Estimated by a model fitted to DFT

ML-estimated r2SCAN+rVV10 predicts that Li2S(110) covered by ScPd3(111) (remark: this method failed a lab check: work of separation) has a separation work of 1.22 J/m².
ML-estimated r2SCAN+rVV10 predicts that F-43m AgI(110) on Pm-3m PbTiO3(100) has a separation work of 0.4 J/m².
ML-estimated r2SCAN+rVV10 predicts that hexagonal GaN(10-10) covered by NbBO4(100) has a separation work of 0.93 J/m².
ML-estimated r2SCAN+rVV10 gives Pd2Si(0001) covered by MnAs(10-11) a separation work of 2.18 J/m².
ML-estimated r2SCAN+rVV10 predicts that Im-3m W(110) on Fm-3m Cu(100) has a separation work of 4.52 J/m².
ML-estimated r2SCAN+rVV10 gives CuGaO2(01-12) covered by MgRh2O4(110) a separation work of 1.64 J/m².
ML-estimated r2SCAN+rVV10 gives hexagonal CdSe(11-20) covered by TiRu(100) (remark: this method failed a lab check: work of separation) a separation work of 1.97 J/m².
ML-estimated r2SCAN+rVV10 gives Na3P(0001) covered by Fe3O4(100) (remark: this method failed a lab check: work of separation) a separation work of 1.17 J/m².
ML-estimated r2SCAN+rVV10 gives BeO(11-20) covered by Zr(10-11) (remark: this method failed a lab check: work of separation) a separation work of 1.19 J/m².
ML-estimated r2SCAN+rVV10 predicts that ferroelectric orthorhombic ZrO2(100) covered by Nb3Au(110) (remark: this method failed a lab check: work of separation) has a separation work of 2.58 J/m².
ML-estimated r2SCAN+rVV10 gives NaInSe2(11-20) covered by Nb5Se4(110) (remark: this method failed a lab check: work of separation) a separation work of 0.91 J/m².
ML-estimated r2SCAN+rVV10 predicts that Cu2HgGeS4(001) covered by CaHI(001) has a separation work of 0.31 J/m².
ML-estimated r2SCAN+rVV10 gives YAg(100) covered by TaB(010) a separation work of 3.71 J/m².
ML-estimated r2SCAN+rVV10 gives Ca2Ta2O7(100) covered by Cr5B3(001) (remark: this method failed a lab check: work of separation) a separation work of 2.03 J/m².
ML-estimated r2SCAN+rVV10 predicts that YH2(111) covered by Mo(111) has a separation work of 2.34 J/m².
ML-estimated r2SCAN+rVV10 predicts that Fm-3m Pd(100) on I4/mmm Pt2Si(101) has a separation work of 3.26 J/m².
ML-estimated r2SCAN+rVV10 gives BiSe2(10-1) covered by PdTe2(0001) (remark: this method failed a lab check: work of separation) a separation work of 0.53 J/m².
ML-estimated r2SCAN+rVV10 gives Nb(111) covered by Be(10-11) a separation work of 3.96 J/m².
ML-estimated r2SCAN+rVV10 gives Sr(0001) covered by Cu(111) a separation work of 2.07 J/m².
ML-estimated r2SCAN+rVV10 gives YMg(110) covered by Ti3O(10-10) a separation work of 2.51 J/m².
ML-estimated r2SCAN+rVV10 predicts that Pm-3m NdCd(110) on R-3m Bi2GeTe4(0001) (remark: this method failed a lab check: work of separation) has a separation work of 1.29 J/m².
ML-estimated r2SCAN+rVV10 gives R-3m RbNdS2(0001) on C2221 Y3TaO7(110) a separation work of 0.33 J/m².
ML-estimated r2SCAN+rVV10 gives Fd-3m LiGa(111) on P4/mmm CoPt(001) a separation work of 3.27 J/m².
ML-estimated r2SCAN+rVV10 predicts that trigonal SiO2(01-11) covered by AuZn(100) (remark: this method failed a lab check: work of separation) has a separation work of 1.75 J/m².
ML-estimated r2SCAN+rVV10 predicts that SnO2(100) covered by Nb2C(201) (remark: this method failed a lab check: work of separation) has a separation work of 3.48 J/m².
ML-estimated r2SCAN+rVV10 gives Pm-3n V3Sb(110) on Im-3m Ta(100) a separation work of 5.03 J/m².
ML-estimated r2SCAN+rVV10 gives I41/amd TiO2(101) on Cmc21 Ge2ON2(110) a separation work of 1.58 J/m².
ML-estimated r2SCAN+rVV10 predicts that TbMg(100) covered by NdCd(111) has a separation work of 1.94 J/m².
ML-estimated r2SCAN+rVV10 gives TlInS2(0001) covered by CoGe(100) (remark: this method failed a lab check: work of separation) a separation work of 0.78 J/m².
ML-estimated r2SCAN+rVV10 gives Pnma Pt2Ge3(100) on P-6m2 TaN(10-10) a separation work of 1.69 J/m².
ML-estimated r2SCAN+rVV10 gives P4/mmm TiAl(001) on Pnma HfSi(001) a separation work of 3.5 J/m².
ML-estimated r2SCAN+rVV10 gives RuAl2(111) covered by cubic LaAlO3(110) a separation work of 1.43 J/m².